Surrogate-model predictions

LiTl (100) [Pm-3m] on Pt2Ge (10-10) [P-62m] / estimated r²SCAN+rVV10 / W_sep: 2.27 J/m2
F-43m GaAs(110) on I-4 ZnAl2Te4(100) / estimated r²SCAN+rVV10 / W_sep: 0.28 J/m2
P63/mmc Ru(0001) on Cmmm BiTi8O7(010) / estimated r²SCAN+rVV10 / W_sep: 3.12 J/m2
Pm-3m LaZn(100) on I4/mmm Ba2SnO4(001) / estimated r²SCAN+rVV10 (remark: this method failed a lab check: work of separation) / W_sep: 1.21 J/m2
Pb (100) [Fm-3m] on Pd7Se2 (10-1) [P21/c] / estimated r²SCAN+rVV10 / W_sep: 1.99 J/m2
HfO2 (210) [Pca21] on AlPO4 (10-10) [P3121] / estimated r²SCAN+rVV10 / W_sep: 1.7 J/m2
Pa-3 CuS2(100) on P63/mmc CuAlO2(10-10) / estimated r²SCAN+rVV10 (remark: this method failed a lab check: work of separation) / W_sep: 0.39 J/m2
V3S (100) [I-42m] on Ag2O (100) [Pn-3m] / estimated r²SCAN+rVV10 (remark: this method failed a lab check: work of separation) / W_sep: 4.43 J/m2
Fm-3m Ni(100) on P4/nmm SnO(001) / estimated r²SCAN+rVV10 (remark: this method failed a lab check: work of separation) / W_sep: 1.99 J/m2
P63/mmc Li3P(10-10) on Pnma GeS(100) / estimated r²SCAN+rVV10 / W_sep: 0.53 J/m2
Fd-3m LaRh2(100) on P-3m1 Ti2O(01-11) / estimated r²SCAN+rVV10 / W_sep: 3.75 J/m2
Pm-3m HoRh(111) on I4/mcm Zr2Ni(110) / estimated r²SCAN+rVV10 / W_sep: 4.02 J/m2
Ti2N (111) [P42/mnm] on RuGa2 (111) [Fddd] / estimated r²SCAN+rVV10 (remark: this method failed a lab check: work of separation) / W_sep: 3.18 J/m2
Pm-3m HoTl(110) on I-42d CuGaS2(101) / estimated r²SCAN+rVV10 (remark: this method failed a lab check: work of separation) / W_sep: 1.93 J/m2
Pm-3m TiRu(100) on Pm-3m TiIr3(110) / estimated r²SCAN+rVV10 / W_sep: 5.9 J/m2
MoP (10-10) [P-6m2] on LiGa (111) [Fd-3m] / estimated r²SCAN+rVV10 / W_sep: 1.45 J/m2
RuP2 (010) [Pnnm] on NiCl2 (0001) [R-3m] / estimated r²SCAN+rVV10 / W_sep: 0.31 J/m2
MoGe2 (001) [Pnma] on TbZn (110) [Pm-3m] / estimated r²SCAN+rVV10 / W_sep: 3.03 J/m2
Nb3S4 (10-10) [P63/m] on Ir2Si (010) [Pnma] / estimated r²SCAN+rVV10 / W_sep: 2.43 J/m2
IrSi (101) [Pnma] on CoPt (001) [P4/mmm] / estimated r²SCAN+rVV10 / W_sep: 4.11 J/m2
Rb2PtS2 (011) [Immm] on ZnS (10-10) [P63mc] / estimated r²SCAN+rVV10 / W_sep: 0.62 J/m2
Im-3m Cr(110) on Fm-3m KI(110) / estimated r²SCAN+rVV10 (remark: this method failed a lab check: work of separation) / W_sep: 0.67 J/m2
Ag (110) [Fm-3m] on RbTbS2 (10-14) [R-3m] / estimated r²SCAN+rVV10 (remark: this method failed a lab check: work of separation) / W_sep: 0.95 J/m2
Cu (110) [Fm-3m] on Nb5Si3 (101) [I4/mcm] / estimated r²SCAN+rVV10 / W_sep: 3.3 J/m2
LaMg2 (100) [Fd-3m] on ZnAl2Te4 (100) [I-4] / estimated r²SCAN+rVV10 (remark: this method failed a lab check: work of separation) / W_sep: 1.57 J/m2
RuAl (110) [Pm-3m] on BaNiF6 (11-20) [R-3m] / estimated r²SCAN+rVV10 (remark: this method failed a lab check: work of separation) / W_sep: 2.22 J/m2
RuTe2 (110) [Pa-3] on SiC2N4 (110) [Pn-3m] / estimated r²SCAN+rVV10 / W_sep: 0.72 J/m2
Re (0001) [P63/mmc] on InSe (0001) [P63/mmc] / estimated r²SCAN+rVV10 (remark: this method failed a lab check: work of separation) / W_sep: 0.99 J/m2
PdSb2 (111) [Pa-3] on Be2C (111) [Fm-3m] / estimated r²SCAN+rVV10 (remark: this method failed a lab check: work of separation) / W_sep: 1.25 J/m2
Pb (100) [Fm-3m] on Rh (100) [Fm-3m] / estimated r²SCAN+rVV10 / W_sep: 2.87 J/m2
WN (10-12) [P-6m2] on Si3N4 (10-10) [P63/m] / estimated r²SCAN+rVV10 (remark: this method failed a lab check: work of separation) / W_sep: 3.38 J/m2
Dy (0001) [P63/mmc] on KNdS2 (10-14) [R-3m] / estimated r²SCAN+rVV10 (remark: this method failed a lab check: work of separation) / W_sep: 1.27 J/m2